# Neural-network predictions for known or invented materials

| formula | symmetry | case | theory | remark | result |
|---|---|---|---|---|---|
| a-Si0.38Y0.25Mg0.26Ti0.11Ox | - | - | ML-HSE06 | a learned potential made the glass | predicted band gap including tail states 4.7 eV |
| Ti3HfO8 (100) | #65 | - | ML-r2SCAN | - | E_vac − E_VBM 7.6 eV |
| YRh/O-terminated diamond(111) interface | - | - | ML-r²SCAN with HSE06 band edges | this method failed a lab check | n-type SBH 4.5 eV |
| amorphous germanium silicon oxynitride (Ge0.51Si0.49O1.455N0.364) | - | - | ML-r²SCAN with HSE06's shift | a learned potential made the glass; this method failed a lab check | predicted Tauc optical gap 4.4 eV |
| CoSi(100) [P2_13] on a MgTe2(100) [Pa-3] substrate | - | - | ML-r²SCAN+rVV10 with HSE06 band edges | this method failed a lab check | n-type SBH 1.0 eV |
| Zr10B3Sb3 (0001) | #189 | - | ML-RPBE | - | CO adsorption energy using the revised PBE functional of Hammer, Hansen and Nørskov -3.0 eV |
| Ca3Ga3SbGe2O14 (10-10) | #150 | - | ML-r2SCAN | - | E_vac − E_VBM 6.9 eV |
| ZrTiO4 | I41/amd | (001) surface | ML-r²SCAN+rVV10 | - | E_vac − E_VBM 7.8 eV |
| Ca2Rh2In | P6/mmm | - | ML-r2SCAN | - | shear modulus 30 GPa |
| In0.9375Ga0.0625As/In0.6875Al0.0625Ga0.25As0.75Sb0.25 interface grown on GaSb(001) | - | - | ML-HSE06 + spin-orbit coupling | this method failed a lab check | CBO (In0.6875Al0.0625Ga0.25As0.75Sb0.25 relative to In0.9375Ga0.0625As) 0.2 eV |
| Mg3(AsO4)2 | R-3m | (0001) surface, from the bulk band edges | ML-HSE06 | - | E_vac − E_VBM 7.0 eV |
| interface between TiN(001) and BaO(001) (rock salt type) | - | - | ML-r²SCAN+rVV10 with HSE06 band edges | - | n-type SBH 0.3 eV |